- a-Si0.38La0.38Al0.24O1.69: an ML model of a learned potential mass per unit volume 4.17 g/cm^3
- amorphous Si47Y46La7 oxide: an ML model of a learned potential mass per unit volume 4.06 g/cm^3
- amorphous Al50Si43Ta7 oxide: an ML model of a learned potential mass per unit volume 2.90 g/cm^3
- a-Al0.59Ta0.3Si0.11O1.855: an ML model of a learned potential mass per unit volume 4.53 g/cm^3
- amorphous Si64Y28Ti8 oxynitride with 7% N: an ML model of a learned potential mass per unit volume 3.22 g/cm^3
- a-As54Ga9S37: an ML model of a learned potential mass per unit volume 3.76 g/cm^3
- amorphous La52Si29Ta19 oxide: an ML model of a learned potential mass per unit volume 5.68 g/cm^3
- amorphous As67La33 oxynitride with 40% N: an ML model of a learned potential mass per unit volume 5.03 g/cm^3
- amorphous As12Se88: an ML model of a learned potential mass per unit volume 4.11 g/cm^3
- a-Ga23S37Sb5Se35: an ML model of a learned potential mass per unit volume 3.88 g/cm^3
- a-Sr0.52Si0.36Ti0.12O1.48: an ML model of a learned potential mass per unit volume 3.76 g/cm^3
- a-Y0.43Al0.33Ta0.17Si0.07O1.705: an ML model of a learned potential mass per unit volume 5.05 g/cm^3